MgHg3O4 (space group Cm, no. 8)
functional: ML-r2SCANh
formation energy: -0.94 eV atom⁻¹

YPt2In (space group P21/m, no. 11), (101)-oriented surface
functional: ML-r2SCAN meta-GGA
vacuum work function: 3.88 eV

Tl2In(SeO4)2·6H2O (space group P21/c, no. 14), (010)-oriented surface, from the bulk band edges
functional: ML-r2SCAN meta-GGA
IP: 6.85 eV

Sr6P2N (space group P21/c, no. 14)
functional: ML-r2SCAN+rVV10
compression modulus: 33.2 GPa